Machine-learning estimates, not calculations

With ML-estimated r2SCAN+rVV10, we obtain for TaB2(0001) [P6/mmm]/V2MoO8(010) [Cmm2] (remark: this method failed a lab check: work of separation) a W_sep of 4.1 J/m².

With ML-estimated r2SCAN+rVV10, we obtain for Nd(0001) [P63/mmc]/NbAs2(20-1) [C2/m] a W_sep of 2.9 J/m².

Calculations on P-6m2 WN(0001) on Pm-3m HoRh(111) with ML-estimated r2SCAN+rVV10 yield a W_sep of 4.7 J/m².

With ML-estimated r2SCAN+rVV10, we obtain for PtCoO2(11-20) [R-3m]/CuSe2(001) [Pnnm] a W_sep of 1.4 J/m².

With ML-estimated r2SCAN+rVV10, we obtain for PdAs2(110) [Pa-3]/Na3OCl(110) [Pm-3m] (remark: this method failed a lab check: work of separation) a W_sep of 1 J/m².

Calculations on WS2(0001) [P63/mmc]/ZnAs(010) [Pbca] with ML-estimated r2SCAN+rVV10 yield a W_sep of 0.3 J/m².

With ML-estimated r2SCAN+rVV10, we obtain for TiTe2(0001) [P-3m1]/La2O3(0001) [P-3m1] (remark: this method failed a lab check: work of separation) a W_sep of 0.5 J/m².

With ML-estimated r2SCAN+rVV10, we obtain for Si(100) [Fd-3m]/KF(100) [Fm-3m] a W_sep of 0.4 J/m².

With ML-estimated r2SCAN+rVV10, we obtain for Nb3Se4(10-10) [P63/m]/Bi2MgO6(110) [P42/mnm] (remark: this method failed a lab check: work of separation) a W_sep of 3.9 J/m².

Calculations on P63/mmc AuSn(10-10) on P-3m1 Sc2C(0001) with ML-estimated r2SCAN+rVV10 yield a W_sep of 2.5 J/m².

Calculations on Pnma Ca2Sn(100) on Pm-3m Ca3BiN(100) with ML-estimated r2SCAN+rVV10 yield a W_sep of 1.5 J/m².

Calculations on PtGe(001) [Pnma]/ZrGeO4(103) [I41/a] with ML-estimated r2SCAN+rVV10 (remark: this method failed a lab check: work of separation) yield a W_sep of 1.4 J/m².

With ML-estimated r2SCAN+rVV10, we obtain for HfC(100) [Fm-3m]/TaN(100) [Fm-3m] a W_sep of 1.9 J/m².

With ML-estimated r2SCAN+rVV10, we obtain for Nb2C(100) [Pnma]/La3TaO7(110) [Cmcm] (remark: this method failed a lab check: work of separation) a W_sep of 2.3 J/m².

With ML-estimated r2SCAN+rVV10, we obtain for Im-3m W(111) on P21/c Ba2Bi2O5(10-1) (remark: this method failed a lab check: work of separation) a W_sep of 2.4 J/m².

Calculations on Tl(10-11) [P63/mmc]/CdSe(10-10) [P63mc] with ML-estimated r2SCAN+rVV10 (remark: this method failed a lab check: work of separation) yield a W_sep of 0.5 J/m².

With ML-estimated r2SCAN+rVV10, we obtain for MoC(10-10) [P-6m2]/SrS2(001) [I4/mcm] (remark: this method failed a lab check: work of separation) a W_sep of 2 J/m².

Calculations on RbHoS2(0001) [R-3m]/SrMg2Sb2(0001) [P-3m1] with ML-estimated r2SCAN+rVV10 yield a W_sep of 0.2 J/m².

With ML-estimated r2SCAN+rVV10, we obtain for AuZn(100) [Pm-3m]/GaN(10-10) [P63mc] (remark: this method failed a lab check: work of separation) a W_sep of 2.3 J/m².

Calculations on WO3(001) [P4/nmm]/LaAlO3(100) [Pm-3m] with ML-estimated r2SCAN+rVV10 yield a W_sep of 1.3 J/m².

With ML-estimated r2SCAN+rVV10, we obtain for Fm-3m YH2(111) on P63/mmc SrIn2P2(0001) (remark: this method failed a lab check: work of separation) a W_sep of 1.6 J/m².

With ML-estimated r2SCAN+rVV10, we obtain for ErSb(100) [Fm-3m]/PdTe(10-10) [P63/mmc] a W_sep of 0.7 J/m².

With ML-estimated r2SCAN+rVV10, we obtain for Zn(0001) on Y2SiO5(−111) (X2 oxyorthosilicate structure) (remark: this method failed a lab check: a work of adhesion's change between two substrates) a W_sep of 0.7 J/m².

Calculations on R-3 CaSnO3(10-14) on Pm-3m CsPbCl3(100) with ML-estimated r2SCAN+rVV10 yield a W_sep of 0.9 J/m².